1. Zn3Sb on amorphous ZrO2: ML-DFT (r2SCAN) (remark: a learned potential made the glass; this method failed a lab check) effective work function 4.00 eV
2. Rh3Sn on amorphous Al2O3: ML-DFT (r2SCAN) (remark: a learned potential made the glass; this method failed a lab check) effective work function 4.61 eV
3. crystalline HfPt on amorphous Al2O3: ML-DFT (r2SCAN) (remark: a learned potential made the glass; this method failed a lab check) effective work function 3.96 eV
4. V3Pt on amorphous SiO2: ML-DFT (r2SCAN) (remark: a learned potential made the glass; this method failed a lab check) effective work function 4.22 eV
5. largely disordered NiY on amorphous ZrO2: ML-DFT (r2SCAN) (remark: a learned potential made the glass; this method failed a lab check) effective work function 3.52 eV
6. a-Al2O3–FeSr3 interface: ML-DFT (r2SCAN) (remark: a learned potential made the glass; this method failed a lab check) effective work function 3.28 eV
7. a-Al2O3–crystalline Ir3Zr interface: ML-DFT (r2SCAN) (remark: a learned potential made the glass; this method failed a lab check) effective work function 4.57 eV
8. a-SiO2–crystalline MoTiN2 interface: ML-DFT (r2SCAN) (remark: a learned potential made the glass; this method failed a lab check) effective work function 3.60 eV
9. a-HfSiO4–Nb3Lu interface: ML-DFT (r2SCAN) (remark: a learned potential made the glass; this method failed a lab check) effective work function 3.79 eV
10. a-HfO2–crystalline IrAlN2 interface, with 4.5 O/nm² at the interface: ML-DFT (r2SCAN) (remark: a learned potential made the glass; this method failed a lab check) effective work function 4.73 eV
11. a-SiO2–PtMo interface: ML-DFT (r2SCAN) (remark: a learned potential made the glass; this method failed a lab check) effective work function 4.56 eV
12. a-ZrO2–AuRu interface: ML-DFT (r2SCAN) (remark: a learned potential made the glass; this method failed a lab check) effective work function 4.69 eV
13. a-HfO2–crystalline NiWN2 interface: ML-DFT (r2SCAN) (remark: a learned potential made the glass; this method failed a lab check) effective work function 4.32 eV
14. a-Al2O3–crystalline Hf3TaN4 interface, with 2 O/nm² at the interface: ML-DFT (r2SCAN) (remark: a learned potential made the glass; this method failed a lab check) effective work function 4.51 eV
15. largely disordered Bi3Rh on amorphous ZrO2: ML-DFT (r2SCAN) (remark: a learned potential made the glass; this method failed a lab check) effective work function 4.25 eV
16. Ti3Ir on amorphous Al2O3: ML-DFT (r2SCAN) (remark: a learned potential made the glass; this method failed a lab check) effective work function 3.73 eV